Compound; Space group; Theory; Result
RbTaBr6; F-43m; ML-r2SCAN+rVV10; effective mass (holes) 1.67 m_e
ScAuCaTe3; Cmcm; ML-r2SCAN+rVV10; effective mass (holes) 0.37 m_e
Sr3B2N4; I4/mmm; ML-DFT-r2SCAN; effective mass (holes) 1.13 m_e
Sn4Ag3In4TlSe16; P-1; ML-DFT-r2SCAN; effective mass (holes) 1.71 m_e
Gd2CI2; P-3m1; ML-r2SCAN+rVV10; effective mass (holes) 1.03 m_e
ScNbO4; Cmcm; ML-DFT-r2SCAN; effective mass (holes) 2.29 m_e
Bi3LuO6; P2_1/m; ML-r2SCAN+U; effective mass (holes) 2.08 m_e
Mg2Co3O8; P63mc; ML-r2SCAN+U; effective mass (holes) 6.3 m_e
V2KSbO8; Pnma; ML-DFT-r2SCAN; effective mass (holes) 6.1 m_e
LiK2AsO4; P2_12_12_1; ML-DFT-r2SCAN; effective mass (holes) 13.3 m_e
Tl2MnMoF6; I4/mmm; ML-r2SCAN+U; effective mass (holes) 8.8 m_e
CaTlP3O9; P-6c2; ML-DFT-r2SCAN; effective mass (holes) 2.89 m_e
C17H12F4O; P-1; ML-r2SCAN+rVV10; effective mass (holes) 9.8 m_e
W6Bi3NbTa2O30; Amm2; ML-DFT-r2SCAN; effective mass (holes) 3.4 m_e
Sr2GeSiAs4; C2/c; ML-HSE06 with spin-orbit coupling where it matters, averaged at 300 K, over all directions; direction-averaged hole mass from HSE06 0.56 m_e
Na4P2Se6; Cmce; ML-r2SCAN+rVV10; effective mass (holes) 1.60 m_e
Li2Mn3CrO8; C2/m; ML-r2SCAN+U; effective mass (holes) 2.25 m_e
orthorhombic GaLiSe2; -; ML-HSE06 with spin-orbit coupling where it matters, averaged at 300 K, over all directions; direction-averaged hole mass from HSE06 0.87 m_e
MnMg3Te4; I-42m; ML-r2SCAN+rVV10; effective mass (holes) 1.54 m_e
IN3O6; R3m; ML-DFT-r2SCAN; effective mass (holes) 3.7 m_e
MgKAsO4; Pc; ML-DFT-r2SCAN; effective mass (holes) 9.4 m_e
NiH3F6; P-1; ML-r2SCAN+U; effective mass (holes) 10.9 m_e
FeCsTe2O8; Pnnm; ML-r2SCAN+U; effective mass (holes) 3.3 m_e
Mo2Au3ScO12; P6_3mc; ML-DFT-r2SCAN; effective mass (holes) 5.6 m_e
C12H13N3O6; P2_1; ML-r2SCAN+rVV10; effective mass (holes) 10.7 m_e
CdC10N2H8I2; Cmmm; ML-r2SCAN+rVV10; effective mass (holes) 1.45 m_e
Nd4Hf3O12; P1; ML-DFT-r2SCAN; effective mass (holes) 7.6 m_e
Cr3Hg2H3OsO8F5; P2_12_12; ML-r2SCAN+rVV10; effective mass (holes) 8.4 m_e
AuCa4Sb3; Fdd2; ML-DFT-r2SCAN; effective mass (holes) 0.59 m_e
Gd3SrNa6K3F22; P-1; ML-DFT-r2SCAN; effective mass (holes) 28.2 m_e
Mn2K3I2Cl5; I4/mmm; ML-r2SCAN+U; effective mass (holes) 3.10 m_e
LiAlSi; F-43m; ML-DFT-r2SCAN; effective mass (holes) 0.310 m_e